Estimates from a network trained on simulations for materials that may not exist.

ML-DFT (r2SCAN) predicts that Ni₂Mg₂Ba₅ in P6₃/m, no. 176 has a formation energy of 0.03 eV per atom. ML-r2SCAN+rVV10 gives the (102) facet of Hg₂GeTe₄ in I4̄2m, no. 121 an ionization potential of 5.25 eV.